Output of a DFT surrogate for real and hypothetical materials

We ran ML-r2SCAN+U on La₂CoInO₆ (P2₁/c) and found that its volume scaling exponent of the magnetic moment is 0.39.
We ran ML-r2SCAN on Ba₂La₃Cr₆Cu₆C₇ (P4/mmm) and found that its volume scaling exponent of the magnetic moment is 1.62.
We ran ML-r2SCAN+U on MgCoSb₂O₇ (P2₁/c) and found that its volume scaling exponent of the magnetic moment is 0.02.
We ran ML-r2SCAN on GaNi6Ge2Ru7 (P4/nmm) and found that its volume scaling exponent of the magnetic moment is 3.29.
When Mg₃Fe₄Al₄ (Immm) is calculated with ML-r2SCAN, the volume scaling exponent of the magnetic moment is 0.85.
When RuNb₄C₂S₄ (P2/m) is calculated with ML-r2SCAN, the volume scaling exponent of the magnetic moment is 5.23.
We ran ML-r2SCAN on Sc4Ni2IrGa (R-3m) and found that its volume scaling exponent of the magnetic moment is 5.32.
When Ca₃Fe₃O₄(YO₃)₂ (Pmna) is calculated with ML-r2SCAN+U, the volume scaling exponent of the magnetic moment is 0.11.
We ran ML-r2SCAN+U on V₃SrO₆ (R3) and found that its volume scaling exponent of the magnetic moment is 0.26.
We ran ML-r2SCAN+U on ZnCr3(NaO3)4 (R32) and found that its volume scaling exponent of the magnetic moment is 0.11.
When NbV₃Te₂S₆ (Pmm2) is calculated with ML-r2SCAN+rVV10, the volume scaling exponent of the magnetic moment is 1.04.
We ran ML-r2SCAN on Nb2Pd3Gd (P63/mmc) and found that its volume scaling exponent of the magnetic moment is 0.23.
When CrMnSbO₆ (P4₂nm) is calculated with ML-r2SCAN+U, the volume scaling exponent of the magnetic moment is 0.38.
We ran ML-r2SCAN+U on Co₂O(PO₄) (C2/c) and found that its volume scaling exponent of the magnetic moment is 0.15.
When Y₄NiIn₂ (P2₁/m) is calculated with ML-r2SCAN+rVV10, the volume scaling exponent of the magnetic moment is 0.45.
When Ca₄Gd₂Cd₃S₁₀ (Cmc2₁) is calculated with ML-r2SCAN+rVV10, the volume scaling exponent of the magnetic moment is -0.01.